Predictions of a model fitted to DFT.

rhombohedral Bi2Te3(0001) covered by low-temperature CrI3(0001) by ML-r²SCAN+rVV10 -> interface dipole 0.01 eV
tetragonal NiSi3P4(100) covered by cubic VH2(111) by ML-r²SCAN+rVV10 -> interface dipole -0.54 eV
Ibam V6Si5(011) on P41212 SiO2(101) by ML-r²SCAN+rVV10 -> interface dipole -2.54 eV
tetragonal CuGaS2(110) covered by trigonal TiSe2(0001) by ML-r²SCAN+rVV10 -> interface dipole 0.18 eV
orthorhombic BiVO4(010) covered by orthorhombic Si2N2O(100) by ML-r²SCAN+rVV10 -> interface dipole 3.00 eV
tetragonal BPO4(100) covered by rhombohedral Sb(0001) by ML-r²SCAN+rVV10 -> interface dipole 0.20 eV
tetragonal ScPO4(110) covered by rhombohedral LaAlO3(11-20) by ML-r²SCAN+rVV10 -> interface dipole -0.79 eV
tetragonal AgLaOS(001) covered by bct In(001) by ML-r²SCAN+rVV10 -> interface dipole 0.00 eV